Output of a DFT surrogate for possibly hypothetical materials (not first-principles results):

When Tb on In's site in In3AlO6 (R-3) (in the growth that favours it most) is calculated with ML-r²SCAN with HSE06 band edges (remark: further charges may be stable), the midgap formation energy is 0.57 eV.

When the Li_i defect in TiZn2O4 (Imma) is calculated with an ML model of the study of a defect (r²SCAN, against HSE06's band edges) (remark: further charges may be stable), the mid-gap defect formation energy in the most favourable chemical-potential limit is 0.06 eV.

We ran an ML model of the study of a defect (r²SCAN, against HSE06's band edges) on the F_i defect in TiSrO3 (R3m) (remark: further charges may be stable) and found that its mid-gap defect formation energy in the most favourable chemical-potential limit is 3.00 eV.

When the Sb_Te defect in CdTe (Pnnm) is calculated with an ML model of the study of a defect (r²SCAN+rVV10, against HSE06's band edges, with one trapped carrier's self-interaction removed) (remark: further charges may be stable), the mid-gap defect formation energy in the most favourable chemical-potential limit is 0.59 eV.

When the Na_i defect in GaS (P6_3/mmc) is calculated with an ML model of the study of a defect (r²SCAN+rVV10, against HSE06's band edges) (remark: further charges may be stable), the mid-gap defect formation energy in the most favourable chemical-potential limit is 0.74 eV.

We ran ML-r²SCAN with HSE06 band edges on the Sr_La defect in layered perovskite In2La2BaO7 (in the growth environment that most promotes this defect) (remark: further charges may be stable) and found that its midgap formation energy is -0.07 eV.

When the W_Nb defect in NbLuO4 (C2/c) is calculated with an ML model of the study of a defect (r²SCAN, against HSE06's band edges) (remark: further charges may be stable), the mid-gap defect formation energy in the most favourable chemical-potential limit is -1.22 eV.

When the v_O defect in VErO4 (I4_1/a) (in the growth environment that most promotes this defect) is calculated with ML-r²SCAN with HSE06 band edges (remark: further charges may be stable), the midgap formation energy is 0.07 eV.

When the Si_P defect in CdP2 (Pna2_1) (in the growth environment that most promotes this defect) is calculated with ML-r²SCAN with HSE06 band edges (remark: further charges may be stable), the midgap formation energy is 1.14 eV.

We ran ML-r²SCAN+rVV10 with HSE06 band edges on P on S's site in HfS3 (Cmcm) (in the growth that favours it most) (remark: further charges may be stable) and found that its midgap formation energy is 2.03 eV.

We ran an ML model of the study of a defect (r²SCAN+rVV10, against HSE06's band edges) on Al on S's site in MoS2 (P63/mmc) (remark: further charges may be stable) and found that its mid-gap defect formation energy in the most favourable chemical-potential limit is 2.68 eV.

When interstitial H in CuSbS3 (R-3) (in the growth that favours it most) is calculated with ML-r²SCAN+rVV10 with HSE06 band edges (remark: further charges may be stable), the midgap formation energy is 0.60 eV.

We ran ML-r²SCAN with HSE06 band edges on the Co_Zr defect in ZrMgN2 (I4_1/amd) (in the growth environment that most promotes this defect) (remark: further charges may be stable) and found that its midgap formation energy is 3.36 eV.

We ran an ML model of the study of a defect (r²SCAN, against HSE06's band edges) on interstitial Ni in Li4SrP2 (R-3m) (remark: further charges may be stable) and found that its mid-gap defect formation energy in the most favourable chemical-potential limit is 1.43 eV.

When the O_i defect in BeSr2O3 (Pnma) (in the growth environment that most promotes this defect) is calculated with ML-r²SCAN with HSE06 band edges (remark: further charges may be stable), the midgap formation energy is 1.29 eV.

When the P_S defect in ordered W0.5Mo0.5S2 (P-6m2) (in the growth environment that most promotes this defect) is calculated with ML-r²SCAN+rVV10 with HSE06 band edges (remark: further charges may be stable), the midgap formation energy is 0.58 eV.

When the Sr_i defect in TiSrLi2Se4 (I-42m) is calculated with an ML model of the study of a defect (r²SCAN, against HSE06's band edges) (remark: further charges may be stable), the mid-gap defect formation energy in the most favourable chemical-potential limit is 2.15 eV.

When the Ge_i defect in SnGe2Se2S (Cmc2_1) (in the growth environment that most promotes this defect) is calculated with ML-r²SCAN+rVV10 with HSE06 band edges (remark: further charges may be stable), the midgap formation energy is 1.67 eV.

When the Cl_O defect in AlLi4KO4 (P2_1/c) (in the growth environment that most promotes this defect) is calculated with ML-r²SCAN with HSE06 band edges (remark: further charges may be stable), the midgap formation energy is 1.69 eV.

We ran ML-r²SCAN with HSE06 band edges on As on B's site in BAsS4 (P3121) (in the growth that favours it most) (remark: further charges may be stable) and found that its midgap formation energy is 1.15 eV.

We ran ML-r²SCAN with HSE06 band edges on the Sb_i defect in GaCd2SbS2 (Cmc2_1) (in the growth environment that most promotes this defect) (remark: further charges may be stable) and found that its midgap formation energy is 2.33 eV.

When the V_Sn defect in SnCuLa3S7 (P6_3) (in the growth environment that most promotes this defect) is calculated with ML-r²SCAN with HSE06 band edges (remark: further charges may be stable), the midgap formation energy is 2.23 eV.

When the O_Sb defect in bytízite (Cu3SbSe3) (in the growth environment that most promotes this defect) is calculated with ML-r²SCAN with HSE06 band edges (remark: further charges may be stable), the midgap formation energy is 1.68 eV.

We ran an ML model of the study of a defect (r²SCAN, against HSE06's band edges) on the Li_i defect in Ta2Ba2O7 (Cmcm) (remark: further charges may be stable) and found that its mid-gap defect formation energy in the most favourable chemical-potential limit is -1.48 eV.